Surrogate-model predictions

tetragonal Cu₂ZnSnS₄(001) on a cubic HoN(100) substrate | ML-r2SCAN+rVV10 | ideal work of separation: 1.26 J/m²
Pm-3m CoGa(110) on Pm-3m ScRh3(100) | ML-r2SCAN+rVV10 | ideal work of separation: 4.12 J/m²
cubic Mo₃Ga(110) on a hexagonal Cr₂AlC(0001) substrate | ML-r2SCAN+rVV10 | ideal work of separation: 5.14 J/m²
tetragonal MgF₂(100) on a cubic PbTe(100) substrate | ML-r2SCAN+rVV10 | ideal work of separation: 0.37 J/m²
cubic Pd(111) on a tetragonal Mo₃B₂(110) substrate | ML-r2SCAN+rVV10 | ideal work of separation: 5.12 J/m²
P6222 TaGe2(10-11) on P63/mmc Zr(10-10) | ML-r2SCAN+rVV10 | ideal work of separation: 3.81 J/m²
tetragonal Pt₂Si(101) on a monoclinic ScTaO₄(010) substrate | ML-r2SCAN+rVV10 (remark: this method failed a lab check: work of separation) | ideal work of separation: 0.69 J/m²
cubic LiZn(111) on a rhombohedral RbNdSe₂(0001) substrate | ML-r2SCAN+rVV10 (remark: this method failed a lab check: work of separation) | ideal work of separation: 0.49 J/m²